Estimates, from a fitted model

Each compound, then its ML-estimated elastic constant C44 [gigapascals]
DyF7S2 10.2
Ge23Mn23Ni54 92
F14Li4MoRb2Zr 18.9
MoTe1.88Sc0.12 31.2
cesium magnesium fluoride (CsMgF3) 23.4
FeIn 44.6
Br6ClCsRu2 6.4
Mg3Sr 18.3
V0.88Cr0.12 (Im-3m) 36.1
Br4NaY 6.4
P0.02Pb0.98 13.6
SrHI0.3Cl0.7 23.8
GeY3 36.7
AsInSe4 18.6
Fe2.66Ti0.34O4 67
CuP3Br11 5.4
Ba3F11I3S2 9.3
BrHO3 11.3
Si0.4Ge0.6O2 46.0
CaCd2N2 61
NiO0.96N0.04 98
RbTlCl2 4.97
MnO6Pb2Te 56
Ir3Sb2.49Te4.51 62
EuTi0.96Nb0.04O3 108
Mn0.148Zn0.592Fe0.18Mg0.08Al1.99O4 138
TiV2 30.9
CoGe2NiSn4 42.2
N1.6As0.4 10.3
AsS4Yb 20.1
Ca3Hg2La3 21.6
Br4O14Pb2Te 16.5